Q: What does ML-r²SCAN shifted to the HSE06 gap give for lithium cobalt hydride (Li2CoH5) [Pbam]?
A: The ν_d is 19.

Task: estimate the ML-r²SCAN+rVV10 shifted to the HSE06 gap result for Pb7H3CsO4Zn [Pna21].
Answer: ν_d 7

Task: estimate the ML-r²SCAN shifted to the HSE06 gap result for Ba6HoSc(BO3)6 [R-3].
Answer: ν_d 58

Q: What does ML-r²SCAN+U+rVV10 shifted to the HSE06 gap give for Cs2K3Mn2TlBr10 [P2/c]?
A: The ν_d is 26.

Task: estimate the ML-r²SCAN+U+rVV10 shifted to the HSE06 gap result for GeMnI4 [C2/m].
Answer: ν_d 10

Task: estimate the ML-r²SCAN shifted to the HSE06 gap result for Cs2CdGa2Fe2F16 [R-3].
Answer: ν_d 60

Task: estimate the ML-r²SCAN shifted to the HSE06 gap result for K4GeO3(NH2)2 [P21/c].
Answer: ν_d 39

Q: What does ML-r²SCAN+rVV10 shifted to the HSE06 gap give for zirconium tin molybdenum oxide (ZrSn3Mo2O14) [P6_3]?
A: The ν_d is 24.

Q: What does ML-r²SCAN shifted to the HSE06 gap give for Na4Li2TiSi4O13 [P4nc]?
A: The ν_d is 55.

Task: estimate the ML-r²SCAN shifted to the HSE06 gap result for LaMg2TaO6 [R3].
Answer: ν_d 39

Task: estimate the ML-r²SCAN shifted to the HSE06 gap result for Ba3In2WO9 [Immm].
Answer: ν_d 28

Task: estimate the ML-r²SCAN+U shifted to the HSE06 gap result for NiFe2SiO6 [C2/m].
Answer: ν_d 14

Q: What does ML-r²SCAN shifted to the HSE06 gap give for Pb2(CO3)F2 [Pbcn]?
A: The ν_d is 33.

Task: estimate the ML-r²SCAN+rVV10 shifted to the HSE06 gap result for Sc2Sn2Ge3H5N5O6 [C2].
Answer: ν_d 21

Q: What does ML-r²SCAN+rVV10 shifted to the HSE06 gap give for KAgZn2Cl6 [C2/c]?
A: The ν_d is 41.

Q: What does ML-r²SCAN shifted to the HSE06 gap give for potassium gallium molybdenum oxide (KGaMo2O8) [P-3m1]?
A: The ν_d is 31.